# Estimates from a network trained on simulations for known or invented materials

We ran ML-r2SCAN on CaIn2GeN4 in I-42m and found that its average LTC at 300 K excluding isotope scattering, from r2SCAN Boltzmann transport calculations is 23.9 W m-1 K-1.
We ran ML-r2SCAN on TiMoN2 in Amm2, #38 and found that its electron-phonon resistivity at 300 K is 36.0 μΩ cm.
We ran ML-r²SCAN+rVV10 on a PdBi2 contact to BiOBr monolayer and found that its ideal work of separation (unrelaxed) is 0.28 J/m^2.
We ran ML-r2SCAN on Ti6Nb17MoO36 in P1 and found that its average electron effective mass is 10.3 m_e.
When Y3CuO5 in Cmcm, #63 is calculated with ML-r²SCAN, quasi-harmonic to first order, the average linear CTE at 300 K (r2SCAN) is 6.5 10⁻⁶/K.
When the Tl–Pd antisite pair in Ti6PdTl3 in P21/m, #11 (charge: 0) is calculated with ML-r2SCAN, the ΔE for site exchange of a nearby atom pair is 0.21 eV.
We ran ML-r²SCAN+rVV10 with HSE06 band edges on Sr2Nb2O7 (010) [Cmc21] on top of RbPrSe2 (0001) [R-3m] (remark: 4f levels left out) and found that its barrier height for holes going from the film to the substrate is -3.66 eV.
When Rb3Ta14ReO40 in P1, #1 is calculated with ML-HSE06, the enthalpy of formation is -2.78 eV per atom.